ML-r²SCAN+D4 predicts that trigonal Mg2HfI6 (P-3) has a predicted energy band gap of 0.60 eV.